Estimates for ideal, clean interfaces

## hexagonal CaAgP(10-10)/cubic GaAs(111)A interface
ML-predicted r2SCAN+rVV10 results
work of separation: 1.6 J/m²

## Pm-3m YbIn(100) on I4/mmm Mn2Au(001)
ML-predicted r2SCAN+rVV10 results
work of separation: 2.6 J/m²

## tetragonal ZrSiSe(001)/tetragonal MgSiAs2(001) interface
ML-predicted r2SCAN+rVV10 results
remark: this method failed a lab check: work of separation
work of separation: 0.5 J/m²

## hexagonal YSi2(10-10)/face-centered cubic Pt(110) interface
ML-predicted r2SCAN+rVV10 results
work of separation: 4.7 J/m²

## P63/mmc Zr(10-11) on P3221 CaIr2P2(0001)
ML-predicted r2SCAN+rVV10 results
remark: this method failed a lab check: work of separation
work of separation: 3.8 J/m²

## cubic TbHg(111)/orthorhombic BaAu2P4(001) interface
ML-predicted r2SCAN+rVV10 results
remark: this method failed a lab check: work of separation
work of separation: 2.4 J/m²

## face-centered cubic Pt(100)/rock-salt SrPo(100) interface
ML-predicted r2SCAN+rVV10 results
remark: this method failed a lab check: work of separation
work of separation: 1.9 J/m²

## Fm-3m KCl(100) on I4/m CsAgO(110)
ML-predicted r2SCAN+rVV10 results
work of separation: 0.3 J/m²

## R32 Ni3S2(10-11) on I4/m Zr5Te4(100)
ML-predicted r2SCAN+rVV10 results
work of separation: 0.6 J/m²

## hexagonal MoSe2(0001)/tetragonal ScPO4(100) interface
ML-predicted r2SCAN+rVV10 results
work of separation: 0.4 J/m²

## Pm-3m TaIr3(100) on R-3c LaCuO3(01-12)
ML-predicted r2SCAN+rVV10 results
work of separation: 5.9 J/m²

## Pm-3m MgAg(110) on P6422 TaSi2(10-10)
ML-predicted r2SCAN+rVV10 results
work of separation: 2.2 J/m²